A fitted model's guesses for real and hypothetical materials (not first-principles results)

We ran ML-r2SCAN+rVV10 on MnCoSe₃F [P1] and found that its cohesive energy is 3.81 eV/atom. We ran ML-r²SCAN on Ba₃TeO₅ [Immm] and found that its cohesive energy is 4.85 eV/atom. When NCl₃ [P2₁3] is calculated with ML-r2SCAN+rVV10, the cohesive energy is 2.14 eV/atom. When CeAu₂Ge₂ [I4/mmm] is calculated with ML-r²SCAN, the cohesive energy is 4.30 eV/atom. When YZrFe₆PdRu₂ [R3̄m] is calculated with ML-r²SCAN, the cohesive energy is 5.08 eV/atom. When NaAlSn₅ [P1] is calculated with ML-r2SCAN+rVV10, the cohesive energy is 3.24 eV/atom. We ran ML-r2SCAN+rVV10 on In₂SbBr₆ [Fm3̄m] and found that its cohesive energy is 2.59 eV/atom. We ran ML-r²SCAN on ordered FeGe₀.₂₅Sn₀.₇₅ [Pm] and found that its cohesive energy is 3.89 eV/atom. We ran ML-r2SCAN+rVV10 on RePt₂Cl₂ [C2/m] and found that its cohesive energy is 5.04 eV/atom. When LaV2Al3 [P6/mmm] is calculated with ML-r²SCAN, the cohesive energy is 4.39 eV/atom. We ran ML-r2SCAN+rVV10 on Rb₂Mg₃Br₈ [R3̄m] and found that its cohesive energy is 3.23 eV/atom. When Y4AlZnIn5 [P-3m1] is calculated with ML-r²SCAN, the cohesive energy is 3.58 eV/atom. When Cd₂OS [P3m1] is calculated with ML-r²SCAN, the cohesive energy is 2.92 eV/atom. We ran ML-r²SCAN on HfTa₂TiO [P4/mmm] and found that its cohesive energy is 7.02 eV/atom. We ran ML-r²SCAN on SrRu₄Si₁₂ [Im3̄] and found that its cohesive energy is 5.19 eV/atom. We ran ML-r²SCAN on Na₄Rh₂As₄H [P4/mnc] and found that its cohesive energy is 3.13 eV/atom. When UMnBi₂Ir [P1] is calculated with ML-r²SCAN, the cohesive energy is 4.38 eV/atom. We ran ML-r²SCAN on La₆Cu₂In [Immm] and found that its cohesive energy is 3.93 eV/atom. We ran ML-r²SCAN on YCuInO₆ [P3̄1c] and found that its cohesive energy is 4.68 eV/atom. When LiAgGe₂Cl₆ [Pa3̄] is calculated with ML-r²SCAN, the cohesive energy is 3.07 eV/atom. We ran ML-r2SCAN+rVV10 on Rb₂CaEuSb₂ [P4̄m2] and found that its cohesive energy is 2.96 eV/atom. When GdV₃O₉ [P2₁/m] is calculated with ML-r²SCAN, the cohesive energy is 6.14 eV/atom. When Ca₄RhAg₂ [R3̄m] is calculated with ML-r²SCAN, the cohesive energy is 3.05 eV/atom. When Er₂TiGa₃Pd₄S₆ [Pm] is calculated with ML-r2SCAN+rVV10, the cohesive energy is 4.87 eV/atom.